rhombohedral Ba10Te5Se3S2 in R3 was studied in ML-r²SCAN+rVV10, where its hole effective mass m_p* equals 1.05 m_0. Within ML-r²SCAN+rVV10, SnO2 (100) [P4_2/mnm] covered by BiInO3 (110) [Pna2_1] (remark: this method failed a lab check) is found to have an ideal work of separation (W_sep) of 1.37 J m-2. The (100) surface of cubic AlTa4S8 in F-43m was studied in ML-DFT-r2SCAN, where its E_ad of O using r²SCAN equals -0.41 eV. bilayer TiNbTe4 was studied in ML-r²SCAN+rVV10 (remark: this method failed a lab check), where its work of adhesion (W_ad) equals 0.371 J m-2.